# Properties predicted by machine learning (not simulated directly)

ML-r2SCAN meta-GGA run on Sr2Cu2HfS5 [C2/m, #12] finished: highest magnetic moment on any atom = 0.20 μ_B
ML-r2SCAN meta-GGA run on Mn2CuSb2Se6 [P-31c, #163] finished: ΔE to next CB (same spin) = 0.1 eV
ML-r2SCAN meta-GGA run on Sr14MgPd4Rh2 [I-42m, #121] finished: optical reflectivity R at 450 nm = 46 %
ML-r2SCAN meta-GGA run on MnNi6Pt [P-6m2] finished: ε_2 at 0.75 eV excluding the intraband (Drude) term = 49
ML-r2SCAN meta-GGA run on Mg2SnRuF10 [I-4m2, #119] finished: crystal binding energy relative to isolated atoms = 4.4 eV atom⁻¹
ML-r2SCAN meta-GGA run on BaV2O6 [Pnma], at 300 K finished: percentage contribution of tunneling to thermal conductivity = 17
ML-r2SCAN meta-GGA run on Cu2NiPSe4 [I-4] finished: hole effective mass along the c axis = 0.9 mₑ
ML-r2SCAN meta-GGA run on Pd2PtGa [P4/mmm] finished: interconnect figure of merit ρλ = 9 ×10⁻¹⁶ Ω m²
ML-r2SCAN meta-GGA run on Pd6Ag2TeAs [R-3, #148] finished: optical reflectivity R at 633 nm = 54 %
ML-r2SCAN meta-GGA run on Sr2MnPt3Si4 [P-4m2, #115] finished: elastic constant C44 = 66 GPa
ML-r2SCAN with HSE06 band edges run on Hf3GeO8 [P-43m, #215], Al(Ge), growth conditions most conducive to defect formation (remark: further charges may be stable) finished: E_f(q = -1, E_F = E_VBM) = 2.7 eV
ML-r2SCAN+rVV10 run on barium aluminum sulfide [P4/nbm, #125] finished: κ_L,min = 0.66 W/m-K
ML-HSE06 hybrid DFT run on Ba4SbAsSe [I4mm] finished: optical reflectivity at photon energies below E_g = 0.21
ML-r2SCAN meta-GGA run on Zr2Co2Pd [Cmmm, #65] finished: formation enthalpy with spin-orbit coupling = -0.4 eV atom⁻¹
ML-r2SCAN+rVV10 run on C16H16O14Ge [P-1, #2] finished: spacing of the two lowest CBs = 0.2 eV
ML-r2SCAN+rVV10 run on As8Se9 [R-3m, #166] finished: volume per atom = 23 A^3/atom